Calculated results with some random noise added

Compound, Space group, System, Theory, Remark, Result
zinc-blende SiGe, F-43m, "B on Si's site next to B on Si's site, an ordered alloy", approximate DFT-HSE06, B_Si–B_Si(-2) can rearrange into a lower defect; B_Si(-1) can rearrange into a lower defect, pair binding energy for neutral pair from neutral constituents (> 0 is attractive) -0.35 eV
zinc-blende InP, F-43m, nitrogen-on-phosphorus substitution adjacent to an oxygen-on-phosphorus substitution, approximate DFT-HSE06, -, pair binding energy for (N_{P}–O_{P})¹⁺ from N_{P}⁰ + O_{P}¹⁺ (> 0 is attractive) 0.22 eV
α-quartz SiO2, P3221, B on Si's site next to interstitial K, approximate DFT-HSE06, the host may rearrange around B_Si–K_i(-2); some electrons of B_Si–K_i(-2) may be the host's own; the host may rearrange around K_i(-1), pair binding energy for (B_{Si}–Kᵢ)²⁻ from B_{Si}¹⁻ + Kᵢ¹⁻ (> 0 is attractive) -0.58 eV
C, Fd-3m, substitutional arsenic adjacent to substitutional phosphorus, approximate DFT-HSE06, -, pair binding energy for (As_{C}–P_{C})²⁺ from As_{C}¹⁺ + P_{C}¹⁺ (> 0 is attractive) -2.95 eV
alpha-Al2O3, R-3c, C on Al's site next to F on O's site, approximate DFT-HSE06, C_Al–F_O can rearrange into a lower defect, pair binding energy for neutral pair from neutral constituents (> 0 is attractive) 4.08 eV
4H-SiC, P63mc, S on C's site next to a vacancy of C, approximate DFT-HSE06, -, pair binding energy for (S_{C}–V_{C})⁰ from S_{C}¹⁺ + V_{C}¹⁻ (> 0 is attractive) 3.27 eV
zinc-blende GaAs, F-43m, carbon-on-arsenic substitution adjacent to a zinc-on-gallium substitution, approximate DFT-HSE06, -, pair binding energy for (C_{As}–Zn_{Ga})²⁻ from C_{As}¹⁻ + Zn_{Ga}¹⁻ (> 0 is attractive) -0.36 eV
wurtzite GaN, P63mc, B on Ga's site next to Mg on Ga's site, approximate DFT-HSE06, -, pair binding energy for Fermi level in the middle of the gap (> 0 is attractive) -0.18 eV
c-Si, -, substitutional arsenic adjacent to substitutional tellurium, approximate DFT-HSE06, -, pair binding energy for (As_{Si}–Te_{Si})²⁺ from As_{Si}¹⁺ + Te_{Si}¹⁺ (> 0 is attractive) -0.32 eV
monoclinic ZrO2, P21/c, Ge on Zr's site next to Y on Zr's site, approximate DFT-HSE06, -, pair binding energy for (Ge_{Zr}–Y_{Zr})⁰ from Ge_{Zr}¹⁺ + Y_{Zr}¹⁻ (> 0 is attractive) 0.4 eV
monoclinic HfO2, P21/c, F on O's site next to N on O's site, approximate DFT-HSE06, -, pair binding energy for (F_{O}–N_{O})³⁺ from F_{O}¹⁺ + N_{O}²⁺ (> 0 is attractive) -0.27 eV
β-Si3N4, P63/m, Ti on Si's site next to a vacancy of N, approximate DFT-HSE06, -, pair binding energy for (Ti_{Si}–V_{N})³⁺ from Ti_{Si}⁰ + V_{N}³⁺ (> 0 is attractive) 0.45 eV
ordered Hf₀.₅Zr₀.₅O₂, Pc, "yttrium-on-hafnium substitution adjacent to a hydrogen interstitial, ordered alloy phase", approximate DFT-HSE06, -, pair binding energy for neutral pair from neutral constituents (> 0 is attractive) 5.37 eV
bixbyite In₂O₃, Ia-3, carbon-on-oxygen substitution adjacent to a titanium-on-indium substitution, approximate DFT-HSE06, -, pair binding energy for (C_{O}–Ti_{In})²⁺ from C_{O}²⁺ + Ti_{In}¹⁺ + e⁻ (> 0 is attractive) 0.29 eV
hexagonal La₂O₃, -, aluminum-on-lanthanum substitution adjacent to a germanium-on-lanthanum substitution, approximate DFT-HSE06, -, pair binding energy for (Al_{La}–Ge_{La})¹⁻ from Al_{La}⁰ + Ge_{La}¹⁻ (> 0 is attractive) 0.51 eV
rhombohedral LaAlO₃, -, hafnium-on-aluminum substitution adjacent to an aluminum vacancy, approximate DFT-HSE06, the host may rearrange around Hf_Al–v_Al(+2); the host may rearrange around v_Al(+2); a lower state of v_Al(+2) may be missing, pair binding energy for Fermi level at the valence band maximum (> 0 is attractive) -0.5 eV